Properties predicted by machine learning (not calculations):

With ML-DFT (r2SCAN), we obtain for the (100) surface plane of strontium zirconium oxide (Sr₂ZrO₄) in P4₂/ncm an E − E_VBM of occupied surface states of 0.30 eV.